Pb(001)/ε-TaN-structured TaN(10−11) stack by ML-r²SCAN+rVV10 (remark: this method failed a lab check) -> interfacial work of separation 1.44 J/m²
V(110)/KTaO3(110) stack by ML-r²SCAN+rVV10 (remark: this method failed a lab check) -> interfacial work of separation 2.41 J/m²
Pd(001) on HfN(001) (rock salt structure) by ML-r²SCAN+rVV10 (remark: this method failed a lab check) -> interfacial work of separation 4.09 J/m²
Pb(001)/SrMoO4(112) stack by ML-r²SCAN+rVV10 (remark: this method failed a lab check) -> interfacial work of separation 0.36 J/m²
Os(0001)/NaCl(110) stack by ML-r²SCAN+rVV10 (remark: this method failed a lab check) -> interfacial work of separation 0.60 J/m²
Cu(111)/B-terminated YB2(0001) stack by ML-r²SCAN+rVV10 (remark: this method failed a lab check) -> interfacial work of separation 4.26 J/m²
Sb(0001)/LaInO3(100) stack by ML-r²SCAN+rVV10 (remark: this method failed a lab check) -> interfacial work of separation 0.54 J/m²
Fe(110)/Al-terminated AlB2(10−14) stack by ML-r²SCAN+rVV10 (remark: this method failed a lab check) -> interfacial work of separation 3.53 J/m²
In(101)/MgWO4(−111) stack by ML-r²SCAN+rVV10 (remark: this method failed a lab check) -> interfacial work of separation 0.41 J/m²
Pb(001)/LiCl(001) stack by ML-r²SCAN+rVV10 (remark: this method failed a lab check) -> interfacial work of separation 0.22 J/m²
Al(001) on ZrO2(001) (tetragonal zirconia structure) by ML-r²SCAN+rVV10 (remark: this method failed a lab check) -> interfacial work of separation 1.20 J/m²
Nb(110) on Al-ended AlB2(0001) (aluminium diboride structure) by ML-r²SCAN+rVV10 (remark: this method failed a lab check) -> interfacial work of separation 4.40 J/m²